The following values are all machine-learning estimates of the named functional's results, rather than calculations or measurements. Some random noise has been added.

Evaluating the binding energy Eb for neutral pair from neutral constituents (> 0 is attractive) for the nitrogen–sodium complex (NSi–NaSi) in diamond cubic elemental silicon (Fd-3m) with ML-estimated HSE06 gives 3.1 eV.
When interstitial Al trapped by the N2V cluster in Si is treated with ML-estimated HSE06, the attachment energy (one extra neutral interstitial joining a neutral cluster, positive if bound) is 4.2 eV.
For the Ba–B complex (Ba_Ge–B_i) in zinc-blende SiGe (ordered alloy phase), the binding energy E_b for neutral pair from neutral constituents (isolated defects minus complex) expected from ML-estimated HSE06 is about 3.4 eV.
Evaluating the trap binding energy (last interstitial only, all species neutral, positive if trapped) for an extra Al atom between lattice sites added to the Al3V complex in diamond-cubic Ge with ML-estimated HSE06 gives 3.3 eV.
Next is In on Ge's site next to N on Ge's site in zinc-blende SiGe (F-43m, an ordered alloy), where ML-estimated HSE06 puts the binding energy of the complex (positive = bound) for neutral defects at 1.7 eV.
